Crystal; Functional; Remark; Result
amorphous Y₀.₃₉Ga₀.₂₈Si₀.₁₇Sn₀.₁₆O₁.₆₆; ML-r2SCAN; a learned potential made the glass; static relative permittivity ε_r 13.4
Si₀.₉Al₀.₁O₁.₆₇N₀.₁₉/InGaSb₂ insulator-semiconductor interface; ML-r2SCAN with hybrid band edges; "a learned potential made the glass; this method failed a lab check"; CBO (Si₀.₉Al₀.₁O₁.₆₇N₀.₁₉ relative to InGaSb₂) 4.38 eV